Surrogate-model predictions for possibly hypothetical materials (not first-principles results):

Task: estimate the ML-r²SCAN result for RhPt₃Pd₂Fe₃Ti₃ [#166].
Answer: ε″ (interband, 3 eV) 22.1

Q: What does ML-r²SCAN give for Zn₂Si [#166]?
A: The atomisation energy per atom is 2.31 eV/atom.